# Machine-learning estimates for materials that may not exist (not calculations)

When MgHg3As8P8 (space group P1, #1) is calculated with ML-HSEsol, the optical permittivity ε_opt is 12.
When Li8NiMn3O12 (space group P-1, #2) is calculated with ML-DFT (r2SCAN), the ε_elec from r2SCAN is 5.4.
We ran ML-hybrid DFT (HSE06) on Na9SrZn5P16 (space group P-1, #2) and found that its optical permittivity ε_opt is 7.2.
When YNbO4 (space group P2, #3) is calculated with ML-DFT (r2SCAN), the optical permittivity ε_opt is 4.7.
We ran ML-DFT (r2SCAN) on KYAsPO7 (space group Cmm2, #35) and found that its ε_elec from r2SCAN is 2.8.
We ran ML-hybrid DFT (HSE06) on CsZnAs (space group P63/mmc, #194) and found that its optical permittivity ε_opt is 7.8.
When Li3LuPd2F14 (space group C2/c, #15) is calculated with ML-r2SCAN and HSE06, the optical permittivity ε_opt is 2.6.
We ran ML-hybrid DFT (HSE06) on K4AtO5 (space group I4, #79) and found that its optical permittivity ε_opt is 2.9.